Surrogate-model predictions

## Si2N2O in Cmc21, one N atom in place of a host Si atom with interstitial Cr as its nearest neighbour
surrogate HSE06 results
binding energy (positive if they attract) (N_Si(-3) + Cr_i(0) → N_Si–Cr_i(-3)): 2.91 eV

## Si-I, Zn_Si substitutional defect directly beside the Fe interstitial
ML-predicted HSE06 results
binding energy when E_F lies at mid-gap: 1.3 eV

## wurtzite ZnO, rhenium atom occupying a zinc site paired with a missing zinc atom
ML-predicted HSE06 results
remark: shallow levels aren't counted
+1/0 ionization level above the VBM: 2.07 eV

## α-Al2O3, W_Al-Cu_i pair
estimated HSE06 results
remark: shallow levels aren't counted
transition level above valence band (0/-1): 6.68 eV

## 4H-SiC in P63mc, Sb at a Si site beside Be replacing a C atom
ML-HSE06 results
stabilization energy of the pair in Be_C(-1) + Sb_Si(+1) → Be_C–Sb_Si(0): 1.3 eV

## 2H-MoS2 in P63/mmc, P on S's site next to interstitial Li
ML-HSE06 results
binding energy (positive if they attract) (P_S(-1) + Li_i(+1) → P_S–Li_i(0)): 0.58 eV

## BAs, +4 state of interstitial Ti, zinc-blende
ML-estimated HSE06 results
migration energy: 2.82 eV

## α-quartz GeO2 in P3_121, pair made of a Ga-on-O substitution and a vanadium interstitial
ML-estimated hybrid DFT (HSE06) results
remark: shallow levels aren't counted
ε(3+/2+) − Ev: 1.84 eV